trigonal lanthana (La2O3) (P-3m1, #164) / ML-r2SCAN + spin-orbit coupling / r2SCAN+SOC band gap: 4.26 eV